Rough figures, taken from calculations and perturbed at random

- HfZrO4 (Pc), Y_Hf substitutional defect in the first coordination shell of Al on the Hf sublattice, an ordered alloy: approximate HSE06 (remark: the host may rearrange around Al_Hf–Y_Hf(0)) ε(0/-2) measured down from the conduction band edge 4.14 eV
- monoclinic HfO2, W at a Hf site next to a Zr_Hf substitution: approximate HSE06 charge transition level (+1/0) below the conduction band minimum 1.98 eV
- wurtzite BeO, 1NN complex of interstitial H with substitutional F on the O site: approximate HSE06 E_C − ε(0/-2) 1.52 eV
- bixbyite Sc2O3, N on O's site next to Si on Sc's site: approximate HSE06 0/-2 level below the conduction band minimum 0.33 eV
- hexagonal La2O3, Sr on La's site next to a vacancy of O: approximate HSE06 0/-1 thermodynamic level below the CBM 1.14 eV